Estimates, from a fitted model

# ML-estimated formation enthalpy [eV/atom]; ML-estimated melting temperature T_m [K]; ML-estimated Debye θ [K]; ML-estimated bulk modulus [GPa]; ML-estimated highest phonon frequency [cm⁻¹]
nickel metasilicate: -2.38 1800 663 141 1001
Sb2TaS2: -0.64 1400 234 62 367
Cs6Sb4S9: -0.95 840 131 13.9 353
Bi2Se1.6Te1.4: -0.23 920 173 40.9 158
CeSiS: -1.59 1900 322 78 368
potassium sulfide (KS13): -0.19 430 193 11.1 544
CeFO (space group No. 129): -4.14 2300 379 114 434
GdCoO3: -2.59 2000 463 177 669
Eu3PdSe5: -1.64 1600 198 65 202
SbAg2: 0.01 860 186 73 147
Sb10H8: 0.15 420 170 17.3 1430
Al0.9In0.1N: -1.47 2400 820 193 795
terbium sulfide (Tb5S7): -2.36 2100 292 89 329
Sn7GeO16 (space group No. 2): -1.96 1800 551 212 811
As3Rb: -0.28 760 151 13.1 320
intermetallic YPd: -0.86 1700 244 92 128